| Formula | Symmetry | Theory | Result |
|---|---|---|---|
| Rb6NaAgW4O16 | C2/c | ML-DFT-r2SCAN | energy separation between the two lowest conduction bands 0.1 eV |
| In4Ca4Ge19 | I-43m, cubic | ML-DFT-HSE06 | predicted direct gap Eg^dir 0.6 eV |